Task: estimate the ML-r2SCAN+rVV10 result for C14H14Cl2Sb2O4Pb [C2/c].
Answer: formation energy with spin-orbit coupling -0.31 eV/atom

Q: What does ML-r2SCAN + SOC give for Bi4PdO7 [C2/m]?
A: The valence spin splitting coefficient α is 0.0000 eV Å.